# Values estimated by a neural network for known or invented materials (not simulated directly)

When the junction between β-Al0.75In0.25GaO3 and β-Al0.5In0.25Ga1.25O3, pseudomorphic on β-Ga2O3(010) is calculated with an ML model of a dielectric-dependent hybrid + spin-orbit coupling (remark: this method failed a lab check), the CBO (β-Al0.5In0.25Ga1.25O3 − β-Al0.75In0.25GaO3) is -0.3 eV. We ran ML-r²SCAN+rVV10 with HSE06 band edges on tellurium on the arsenic site in arsenic tritelluride (space group P21/c, no. 14) (remark: further charges may be stable) and found that its (0/-) CTL above the VBM is 0.7 eV. When the (103) surface of Pt (space group Imma) is calculated with ML-r²SCAN+D4, the surface energy is 1.9 J m⁻². We ran ML-r2SCAN meta-GGA on LaMg6Sn2 (space group R-3m, no. 166) and found that its formation energy per atom is -0.3 eV/atom.